Surrogate-model predictions

1. P-42<sub>1</sub>c Pd<sub>4</sub>Se(110)/I4/mcm ditantalum boride (101) interface: estimated r²SCAN+rVV10 work of separation per unit area 5.3 J m⁻²
2. Fm-3m lithium iodide (111)/Cmc2<sub>1</sub> potassium triselenide (110) interface: estimated r²SCAN+rVV10 work of separation per unit area 0.4 J m⁻²
3. I4/mmm TaNi<sub>2</sub>(001)/Fm-3m vanadium nitride (100) interface: estimated r²SCAN+rVV10 work of separation per unit area 3.1 J m⁻²
4. calcium(111) deposited on VSi-ended trivanadium silicide (001): estimated r²SCAN+rVV10 (remark: this method has passed no lab check, and failed one on pairs that react) interface separation energy 2.4 J m⁻²
5. R-3m PtTe(0001) on F-43m CdS(111)A: estimated r²SCAN+rVV10 (remark: this method failed a lab check: work of separation) work of separation per unit area 0.4 J m⁻²
6. R-3c titanium(III) oxide (0001)/Pnma lead chloride (001) interface: estimated r²SCAN+rVV10 (remark: this method failed a lab check: work of separation) work of separation per unit area 1 J m⁻²
7. P6/mmm scandium diboride (10-11)/Pm-3m TmIn<sub>3</sub>(110) interface: estimated r²SCAN+rVV10 work of separation per unit area 2.2 J m⁻²
8. Fm-3m germanium telluride (110)/P4/nmm thorium oxytelluride (001) interface: estimated r²SCAN+rVV10 work of separation per unit area 0.4 J m⁻²
9. P-31c Ti<sub>6</sub>O(0001)/I-42d silica(101) interface: estimated r²SCAN+rVV10 (remark: this method failed a lab check: work of separation) work of separation per unit area 3.5 J m⁻²
10. P6/mmm BaAg5(10-10) on P4/nmm PrSF(001): estimated r²SCAN+rVV10 (remark: this method failed a lab check: work of separation) work of separation per unit area 1 J m⁻²
11. P6/mmm hafnium diboride (10-11)/P4<sub>2</sub>/mnm iridium oxide (100) interface: estimated r²SCAN+rVV10 work of separation per unit area 4.3 J m⁻²
12. Cmmm Nb<sub>5</sub>B<sub>6</sub>(010)/P4/mmm NbRu(110) interface: estimated r²SCAN+rVV10 work of separation per unit area 5.1 J m⁻²
13. Aem2 Ta<sub>3</sub>S<sub>2</sub>(010)/P4/nmm CuMnAs(001) interface: estimated r²SCAN+rVV10 work of separation per unit area 1.2 J m⁻²
14. P6<sub>3</sub>/mmc hafnium(10-10)/P2<sub>1</sub>3 PtAl(100) interface: estimated r²SCAN+rVV10 work of separation per unit area 3.6 J m⁻²
15. I4/mmm SrGa<sub>4</sub>(112)/P-3m1 silver subfluoride (01-11) interface: estimated r²SCAN+rVV10 work of separation per unit area 1.6 J m⁻²
16. Cmcm BaPd(010)/Fm-3m actinium(100) interface: estimated r²SCAN+rVV10 work of separation per unit area 0.9 J m⁻²
17. Fm-3m ScS(100) on Fm-3m Cs2ZrCl6(100): estimated r²SCAN+rVV10 (remark: this method failed a lab check: work of separation) work of separation per unit area 0.2 J m⁻²
18. Fm-3m diiridium phosphide (100)/P4/mbm Hf<sub>3</sub>Si<sub>2</sub>(111) interface: estimated r²SCAN+rVV10 work of separation per unit area 5.9 J m⁻²
19. Fm-3m nickel disilicide (110)/Pm-3m Ti<sub>3</sub>InN(100) interface: estimated r²SCAN+rVV10 work of separation per unit area 2.9 J m⁻²
20. Fm-3m Th(110) on Pm-3n Mo3Si(110): estimated r²SCAN+rVV10 work of separation per unit area 3.7 J m⁻²
21. Fm-3m DyH2(111) on I4/mmm Ba2PbO4(001): estimated r²SCAN+rVV10 (remark: this method failed a lab check: work of separation) work of separation per unit area 1.8 J m⁻²
22. C2/m Lu2Si2O7(010) on Fddd RuGa2(010): estimated r²SCAN+rVV10 work of separation per unit area 1.1 J m⁻²
23. Im-3m chromium(100)/I4/mmm bismuth oxyselenide (101) interface: estimated r²SCAN+rVV10 (remark: this method failed a lab check: work of separation) work of separation per unit area 2.3 J m⁻²
24. I4/mmm zirconium trialuminide (101)/I4/mmm Ca<sub>4</sub>As<sub>2</sub>O(101) interface: estimated r²SCAN+rVV10 (remark: this method failed a lab check: work of separation) work of separation per unit area 1.5 J m⁻²
25. P-62m tantalum nitride (10-11)/P6<sub>3</sub>mc gallium nitride (11-20) interface: estimated r²SCAN+rVV10 (remark: this method failed a lab check: work of separation) work of separation per unit area 2.2 J m⁻²
26. R-3m bismuth(0001)/Cmcm zirconium digermanide (010) interface: estimated r²SCAN+rVV10 work of separation per unit area 1 J m⁻²
27. Fd-3m HfW2(100) on F-43m GaN(110): estimated r²SCAN+rVV10 (remark: this method failed a lab check: work of separation) work of separation per unit area 3.4 J m⁻²
28. F-43m VFeSb(110)/Imma nickel ferrite (100) [spinel (110)] interface: estimated r²SCAN+rVV10 work of separation per unit area 2.8 J m⁻²
29. nickel monoaluminide (110) deposited on Nb-ended niobium diboride (0001): estimated r²SCAN+rVV10 (remark: this method has passed no lab check, and failed one on pairs that react) interface separation energy 4.4 J m⁻²
30. Fm-3m LaMg<sub>3</sub>(111)/Pm-3m TiIr<sub>3</sub>(111) interface: estimated r²SCAN+rVV10 work of separation per unit area 3.5 J m⁻²
31. Cmcm scandium monogermanide (111)/Fm-3m sodium chloride (100) interface: estimated r²SCAN+rVV10 (remark: this method failed a lab check: work of separation) work of separation per unit area 0.3 J m⁻²
32. Fd-3m ZnAl2O4(111) on R-3m GeSb2Te4(0001): estimated r²SCAN+rVV10 work of separation per unit area 1 J m⁻²